{"formula": "tetragonal TiNbIrPt", "sg": "#99", "xc": "ML-DFT-r2SCAN", "highest plasma frequency ωp in any direction [eV]": 5.96}
{"formula": "orthorhombic MoSb₄Al", "sg": "#47", "xc": "ML-DFT-r2SCAN", "ρλ along the most favorable axis [×10⁻¹⁶ Ω m²]": 16.9}